The numbers that follow are not calculations or measurements: all are machine-learned estimates of what the specified method would give. Some random noise has been added.

In this work, the E_bind for neutral pair from neutral constituents (energy released on pairing) for the Ag_i–As_O complex in cuprite Cu2O at the estimated HSE06 level is 2.10 eV.
Q: What is the estimated HSE06 binding energy (positive if they attract) (between neutral defects) for interstitial Cl next to interstitial vanadium in diamond-cubic Ge (Fd-3m)? A: 0.45 eV.
For substitutional Hf next to a C interstitial in diamond-cubic Ge, estimated HSE06 gives the binding energy of the complex (neutral defects, energy cost of separating the pair) as about 2.04 eV.
Result for the aluminum–scandium complex (Al$_\text{i}$–Sc$_\text{i}$) in antiferrodistortive SrTiO$_3$, estimated HSE06 level, binding energy (> 0 is attractive) for neutral defects: -0.3 eV.
The pair binding energy (neutral defects, energy released on pairing) obtained with estimated HSE06 for the complex formed by a Ba atom occupying a Ga lattice site and a vacancy on the As sublattice in zinc-blende GaAs (F-43m) is 3.18 eV.
In the case of a nearest-neighbor Na_Ti–Liᵢ pair in antiferrodistortive strontium titanium oxide, the binding energy (positive if they attract) (between neutral defects) from estimated HSE06 is about 3.7 eV.
With estimated HSE06, the pairing energy for neutral pair from neutral constituents (isolated defects minus complex) for the tellurium–silicon complex (Te(O)–Si(In)) in bixbyite diindium trioxide is 0.3 eV.
The value we adopt for the estimated HSE06 E$_{bind}$ (positive = bound) for neutral defects of Ag on C's site next to La on C's site in C (Fd-3m) is 0.8 eV.
Checked the estimated r2SCAN segregation energy (minimum dopant energy over interface sites minus its energy within the semiconductor) for the a-Nb2O5/silicon(001) interface with the Cl_i defect (remark: an idealized interface; a learned potential made the glass) and got -4.93 eV.
We report the estimated r2SCAN segregation energy (final minus initial energy as the dopant leaves the semiconductor interior for the best interface site) for substitutional bismuth at the silicon(111) face beneath a layer of VRh3 (remark: an idealized interface) as -1.2 eV.
This section concerns the tungsten(110)/lanthanum oxybromide (001) junction incorporating fluorine at a dose of 2.3e14 cm^-2 (remark: not checked against measurements), whose relaxed work of adhesion in estimated r2SCAN is about 0.41 J m⁻².
For the best-site segregation energy (interface minus semiconductor interior) for one boron atom in an interstitial position at the Ti2Cu3/silicon(001) interface (remark: an idealized interface), the estimated r2SCAN value is about -4.56 eV.
At the estimated HSE06 level, the binding energy (positive if they attract) (between neutral defects) for the Ru_Ge–Feᵢ center in diamond-cubic Ge is about 1.6 eV.
This section concerns Al on B's site next to S on As's site in cubic BAs (F-43m), whose binding energy of the complex (isolated defects minus complex) for neutral pair from neutral constituents in estimated HSE06 is 1.5 eV.
